Output of a DFT surrogate for known or invented materials:

[an ML model of a learned potential] amorphous silicon lanthanum aluminum strontium oxide (Si0.43La0.28Al0.27Sr0.02O1.705): density ρ = 3.74 g/cm3
[ML-r2SCAN meta-GGA] CsAgS (P6_3/mmc): estimated energy band gap = 1.01 eV
[ML-r2SCAN+rVV10 with HSE06 band edges] cubic MgS(100) with a trigonal Ta2C(0001) overlayer, fit 2 (remark: this method failed a lab check): electron injection barrier = 0.24 eV
[ML-r2SCAN meta-GGA] SmGaGe2O7(101) surface (P2_1/c) (remark: 4f levels left out): ionisation energy = 7.12 eV
[ML-HSE06 hybrid DFT] CuBeSe2 (P-4m2): estimated energy band gap = 0.00 eV
[ML-r2SCAN meta-GGA] HfTi2N3 (P-3m1): ρ(300 K) = 24.5 μΩ·cm
[ML-r2SCAN meta-GGA] Ta4SiSe8(110) surface (F-43m): specific surface energy = 0.45 J/m2
[ML-r2SCAN+rVV10] CsCuNpS3 (Cmcm), neutral vacant Cs site (VCs), Cs-rich: E_f = 3.81 eV
[ML-r2SCAN+rVV10] ZrS3 monolayer on a TiS2 electrode: work of adhesion W_adh for rigid separation = 0.27 J/m2
[ML-r2SCAN+rVV10 with HSE06 band edges] ZnBe2Te3 (Cc), antisite Be on the Zn sublattice (BeZn), growth conditions most conducive to defect formation (remark: further charges may be stable): midgap formation energy = 0.01 eV
[ML-r2SCANh] RbK(ClO4)2 (P2_1/m): electronic dielectric constant = 2.11
[ML-r2SCAN+U] InMoF6 (C2/m): mh* = 9.4 mₑ